Approximate values from a learned model for known or invented materials (not first-principles results)

When the (211) orthorhombic Ac2HgIn surface (space group Pmma) is calculated with ML-r2SCAN, the surface energy is 0.71 J/m2.

We ran ML-r2SCAN on the (100) cubic Lu2Ti15Nb3N20 surface (space group Pm-3m) and found that its surface energy is 1.32 J/m2.